Estimates, from a fitted model

# ML-estimated band-gap energy [eV]
BaSb2CoS5 | 1.29
CsYS2 | 3.89
Cu0.95Ag0.05RhSnS4 | 0.94
Zn0.03Cd0.97SiAs2 | 1.55
PbAs0.03P0.97Se3 | 1.85
Zr2Sc12Ge3Te21Se4 | 0.46
MgAg2SiS4 | 3.27
SbOsO | 1.11
Sn2AsO2I3 | 1.90
K0.8Rb0.2CaBr3 | 6.19
In0.57Ga0.43AgO2 | 2.23
SbS0.8Se0.2I | 1.80
CaBr0.2F1.8 | 8.73
SmGa3Se4 (Pm-3n) | 1.58
YAgSnTe4 | 0.46
CdSi2O5 | 5.34
Cs3Er1.72Sb0.28Cl9 (P321) | 4.84
Na0.3Ag0.7AlSe2 (I-42d) | 2.63
Sr2ScFeS5 | 1.05
Ge0.01Zr0.99Se2 | 1.12
PSBr | 2.75
V2O4.8S0.2 | 1.38
ZnIn0.08Bi1.92O6 | 1.71
Y2ZrS5 | 1.70